Estimated by a model fitted to DFT

[ML-estimated r2SCAN+rVV10] Fd-3m YIr2(111) on Fm-3m LaMg3(111): ideal work of separation (W_sep) = 3.81 J m-2
[ML-estimated r2SCAN+rVV10] Si₂N₂O (100) with a ferroelectric orthorhombic HfO₂ (210) overlayer: ideal work of separation (W_sep) = 3.31 J m-2
[ML-estimated r2SCAN+rVV10] Y₃Ge₅ (010) with a HoTl (110) overlayer: ideal work of separation (W_sep) = 1.81 J m-2
[ML-estimated r2SCAN+rVV10] TiS₃ (001) with a RuIn₃ (101) overlayer: ideal work of separation (W_sep) = 0.94 J m-2
[ML-estimated r2SCAN+rVV10] CuAu (101) with a V (100) overlayer: ideal work of separation (W_sep) = 3.32 J m-2
[ML-estimated r2SCAN+rVV10] Fm-3m Al(111) on R-3m LaCuO2(01-12) (remark: this method failed a lab check: work of separation): ideal work of separation (W_sep) = 1.22 J m-2
[ML-estimated r2SCAN+rVV10] Cu₃Al (100) with a Mg (0001) overlayer: ideal work of separation (W_sep) = 2.08 J m-2
[ML-estimated r2SCAN+rVV10] P212121 KAs(001) on P4/nmm ThOTe(001): ideal work of separation (W_sep) = 0.39 J m-2
[ML-estimated r2SCAN+rVV10] film of Ru (0001) on NaTaO₃ (120) (remark: this method failed a lab check: a work of adhesion's change between two substrates): separation work = 1.16 J m-2
[ML-estimated r2SCAN+rVV10] SiSe₂ (010) with a Na₃P (0001) overlayer: ideal work of separation (W_sep) = 0.28 J m-2
[ML-estimated r2SCAN+rVV10] Fm-3m HoTe(100) on I4/mmm Ca4Bi2O(001) (remark: this method failed a lab check: work of separation): ideal work of separation (W_sep) = 0.54 J m-2
[ML-estimated r2SCAN+rVV10] Fm-3m NiSi2(110) on I-42d AgInSe2(101) (remark: this method failed a lab check: work of separation): ideal work of separation (W_sep) = 0.92 J m-2
[ML-estimated r2SCAN+rVV10] SnF₄ (001) with an Au (111) overlayer (remark: this method failed a lab check: work of separation): ideal work of separation (W_sep) = 0.32 J m-2
[ML-estimated r2SCAN+rVV10] BeO (112̄0) with a RuGa₂ (010) overlayer: ideal work of separation (W_sep) = 0.5 J m-2
[ML-estimated r2SCAN+rVV10] Pm-3m TbHg(100) on Pna21 MgSiN2(010) (remark: this method failed a lab check: work of separation): ideal work of separation (W_sep) = 2.91 J m-2
[ML-estimated r2SCAN+rVV10] Pd₂Si (101̄0) with a NiTe₂ (0001) overlayer: ideal work of separation (W_sep) = 1.61 J m-2
[ML-estimated r2SCAN+rVV10] BiGaO₃ (001) with a Gd₂BiO₂ (101) overlayer (remark: this method failed a lab check: work of separation): ideal work of separation (W_sep) = 1.36 J m-2
[ML-estimated r2SCAN+rVV10] Cr₃Si (100) with a NiSi (001) overlayer: ideal work of separation (W_sep) = 4.04 J m-2
[ML-estimated r2SCAN+rVV10] FeNi₃ (100) with an Au (111) overlayer: ideal work of separation (W_sep) = 3.55 J m-2
[ML-estimated r2SCAN+rVV10] AlSb (111)A with an InF₃ (0001) overlayer: ideal work of separation (W_sep) = 1.01 J m-2
[ML-estimated r2SCAN+rVV10] WC (101̄0) with a HoRh (111) overlayer: ideal work of separation (W_sep) = 3.88 J m-2
[ML-estimated r2SCAN+rVV10] P63/mmc Re(0001) on P-3m1 Ag2BaS2(0001) (remark: this method failed a lab check: work of separation): ideal work of separation (W_sep) = 1.86 J m-2
[ML-estimated r2SCAN+rVV10] AlP (100) with a SrTl (100) overlayer (remark: this method failed a lab check: work of separation): ideal work of separation (W_sep) = 2.19 J m-2
[ML-estimated r2SCAN+rVV10] K₂PtS₂ (011) with a NiGe (001) overlayer (remark: this method failed a lab check: work of separation): ideal work of separation (W_sep) = 0.7 J m-2
[ML-estimated r2SCAN+rVV10] Na (110) with a FeNi₃ (110) overlayer: ideal work of separation (W_sep) = 1.61 J m-2
[ML-estimated r2SCAN+rVV10] I4/mmm Mn2Au(001) on I-42m Ag2BaGeS4(100) (remark: this method failed a lab check: work of separation): ideal work of separation (W_sep) = 1.8 J m-2
[ML-estimated r2SCAN+rVV10] Fm-3m Pd(110) on P63/mmc ScTe(10-11): ideal work of separation (W_sep) = 3.77 J m-2
[ML-estimated r2SCAN+rVV10] Ag₂SiS₃ (101̄) with a hexagonal MoS₂ (0001) overlayer: ideal work of separation (W_sep) = 0.22 J m-2
[ML-estimated r2SCAN+rVV10] Ta₃AlC₂ (0001) with a HoMg (110) overlayer: ideal work of separation (W_sep) = 3.27 J m-2
[ML-estimated r2SCAN+rVV10] RbPrSe₂ (0001) with a NbRu (101) overlayer (remark: this method failed a lab check: work of separation): ideal work of separation (W_sep) = 0.43 J m-2
[ML-estimated r2SCAN+rVV10] SiC₂N₄ (100) with a SrNb₄O₆ (001) overlayer (remark: this method failed a lab check: work of separation): ideal work of separation (W_sep) = 1.55 J m-2
[ML-estimated r2SCAN+rVV10] TbAs (100) with a V₃B₄ (110) overlayer: ideal work of separation (W_sep) = 2.13 J m-2